Learned estimates of DFT results for possibly hypothetical materials (not simulated directly).

Q: What does ML-r2SCAN give for Al<sub>3</sub>Ti<sub>5</sub> in No. 229?
A: The magnetic moment is 0.00 μB per atom.

Task: estimate the ML-r2SCAN+rVV10 result for Rb2SeS2 in Cmc21.
Answer: magnetic moment 0.00 μB per atom

Task: estimate the ML-r2SCAN result for MgAgO<sub>2</sub> in No. 98.
Answer: magnetic moment 0.00 μB per atom

Q: What does ML-PBEsol give for HfScTaNi2 in Pn-3?
A: The magnetic moment is 0.00 μB per atom.

Task: estimate the ML-r2SCAN result for UNiBaSe<sub>3</sub> in No. 63.
Answer: magnetic moment 0.29 μB per atom

Q: What does ML-r2SCAN give for Ir<sub>2</sub>NiSi<sub>6</sub> in No. 71?
A: The magnetic moment is 0.00 μB per atom.

Q: What does ML-r2SCAN give for Ba3MnPdO8 in R-3m?
A: The magnetic moment is 0.00 μB per atom.

Task: estimate the ML-r2SCAN result for RuBiSr<sub>2</sub>O<sub>6</sub> in No. 12.
Answer: magnetic moment 0.00 μB per atom

Q: What does ML-r2SCAN give for RhCoSc<sub>3</sub> in No. 11?
A: The magnetic moment is 0.00 μB per atom.

Q: What does ML-r2SCAN give for PdYSc in No. 129?
A: The magnetic moment is 0.11 μB per atom.

Task: estimate the ML-r2SCAN+U result for Ti<sub>2</sub>AlFeO<sub>7</sub> in No. 2.
Answer: magnetic moment 0.00 μB per atom

Task: estimate the ML-r2SCAN+rVV10 result for In<sub>3</sub>Ta<sub>3</sub>Th<sub>2</sub>S<sub>11</sub> in No. 65.
Answer: magnetic moment 0.00 μB per atom